In place of calculations or measurements, all entries below give a machine-learned model's estimate of what the named method would yield. Some random noise has been added.

The ML-predicted r²SCAN result for the segregation energy (energy change on moving the dopant from inside the semiconductor to its most stable interface site) of Ni3Ge on germanium(111) with one Zn atom in an interstitial position at the interface (remark: an idealized interface) is about -2.1 eV.
Turning to an extra H atom between lattice sites placed at the antimony-on-silicon(110) interface (remark: an idealized interface), the ML-predicted r²SCAN interface segregation energy amounts to -0.44 eV.
What does ML-predicted r²SCAN give for the interfacial dopant segregation energy of amorphous Ti0.6Zn0.4O1.6 on SiGe(100) with Pt at an interstitial site at the interface (remark: an idealized interface; a learned potential made the glass)? about -0.5 eV.
Property: interface segregation energy (referenced to the dopant inside the semiconductor, negative if the best interface site attracts it); system: the B interstitial in the interfacial region of Ca5Ge3/silicon(100) (remark: an idealized interface); ML-predicted r²SCAN value: -2.9 eV.
Method: ML-predicted r²SCAN; property: segregation energy (final minus initial energy as the dopant leaves the semiconductor interior for the best interface site); structure: the In-on-Ge substitution at the interface that germanium(100) forms with amorphous TiZrO4 (remark: an idealized interface; a learned potential made the glass); value: about -0.5 eV.
For a system consisting of Zn occupying one Ge site at the interface between YGa and germanium(100) (remark: an idealized interface), the ML-predicted r²SCAN segregation energy (minimum dopant energy over interface sites minus its energy within the semiconductor) is about -1.50 eV.
